Estimated by a model fitted to DFT

[ML-HSE06] germanium, boron at a substitutional site next to antimony at a substitutional site: complex binding energy (E_F at the CBM, energy released on pairing) = 0.34 eV
[estimated r²SCAN] zinc-blende boron nitride (space group F-43m, No. 216), diffusion of interstitial germanium, q = +2: migration barrier = 2.64 eV
[ML-predicted HSE06] gallium(III) nitride, barium substitutional on gallium next to an iron substitutional on gallium: complex binding energy (Ba_{Ga}[−1] + Fe_{Ga}[0] -> (Ba_{Ga}–Fe_{Ga})[−1], energy released on pairing) = 0.17 eV
[estimated HSE06] gallium(III) arsenide, scandium substitutional on gallium next to an arsenic monovacancy: complex binding energy (Sc_{Ga}[0] + V_{As}[+1] -> (Sc_{Ga}–V_{As})[+1], energy released on pairing) = 0.51 eV
[ML-predicted HSE06] alpha-aluminium oxide, selenium substitutional on oxygen next to a hydrogen interstitial defect (remark: shallow levels aren't counted): (+3/+2) charge transition level above the VBM = 0.99 eV
[ML-estimated HSE06] monoclinic zirconium oxide (space group P2_1/c, No. 14), gallium substitutional on zirconium next to a potassium interstitial defect: complex binding energy (Ga_{Zr}[0] + K_{i}[+1] -> (Ga_{Zr}–K_{i})[+1], energy released on pairing) = 0.65 eV
[estimated HSE06] monoclinic HfO2 (space group P21/c), Nb on Hf's site next to Se on O's site: complex binding energy (Nb_{Hf}[0] + Se_{O}[0] -> (Nb_{Hf}–Se_{O})[0], energy released on pairing) = 0.41 eV
[surrogate r²SCAN] ordered crystalline indium gallium zinc oxide (space group P2/m, No. 10), diffusion of interstitial boron, q = -1: migration barrier = 1.52 eV
[surrogate HSE06] gallium(III) phosphide, diffusion of interstitial molybdenum, q = 0: migration barrier = 1.21 eV
[ML-HSE06] magnesia, fluorine substitutional on oxygen next to a zirconium substitutional on magnesium: complex binding energy (F_{O}[+1] + Zr_{Mg}[+2] -> (F_{O}–Zr_{Mg})[+3], energy released on pairing) = -1.12 eV
[surrogate HSE06] 4H-SiC (space group P63mc), As on C's site next to Ge on Si's site: complex binding energy (As_{C}[+1] + Ge_{Si}[0] -> (As_{C}–Ge_{Si})[+1], energy released on pairing) = -0.09 eV
[ML-HSE06] wurtzite ZnO (space group P63mc), Sn on Zn's site next to Sr on Zn's site: complex binding energy (E_F at the CBM, energy released on pairing) = -0.03 eV
[ML-predicted HSE06] rutile GeO2 (space group P42/mnm), La on Ge's site next to a vacancy of O (remark: shallow levels aren't counted): (+1/−1) charge transition level below the CBM = 0.59 eV
[surrogate HSE06] zircon-type hafnium orthosilicate, iron substitutional on hafnium next to a lanthanum substitutional on hafnium: complex binding energy (Fe_{Hf}[+1] + La_{Hf}[−1] -> (Fe_{Hf}–La_{Hf})[0], energy released on pairing) = 0.51 eV
[ML-estimated HSE06] β-trisilicon tetranitride, cadmium substitutional on silicon next to a rhenium substitutional on silicon: complex binding energy (Cd_{Si}[−1] + Re_{Si}[+2] -> (Cd_{Si}–Re_{Si})[+1], energy released on pairing) = 1.56 eV
[ML-HSE06] elemental silicon, strontium at a substitutional site next to a chromium interstitial defect: complex binding energy (Sr_{Si}[0] + Cr_{i}[+1] -> (Sr_{Si}–Cr_{i})[+1], energy released on pairing) = 1.11 eV